All values below are estimates from a machine-learned model of what the named method would give, not calculations or measurements. Some random noise has been added.

The estimated r2SCAN+rVV10 number for the relaxed work of adhesion of the Pb (111)/NbB (010) (CrB structure) boundary decorated with 1.27 ML of Zr (remark: this method has passed no lab check, and failed one on pairs that react) is about 2.9 J/m2.
Note that the estimated hybrid DFT (HSE06) complex binding energy for neutral defects (positive if bound) for the vacancy–Ta complex (v_As–Ta_B) in zinc-blende BAs is 4.4 eV.
With the estimated DFT (r2SCAN) functional, the work of separation after relaxation for the Sc (0001)/Si<sub>2</sub>N<sub>2</sub>O (110) (sinoite structure) junction incorporating 3.0 Cr atoms per square nanometre (remark: not checked against measurements) works out to 2.2 J/m2.
The interfacial dopant segregation energy obtained with estimated DFT (r2SCAN) for Ti at an interstitial site at the plane of contact between amorphous Al<sub>0.9</sub>Mg<sub>0.1</sub>O<sub>1.45</sub> and SiGe (001) (remark: an idealized interface; a learned potential made the glass) is -2.0 eV.
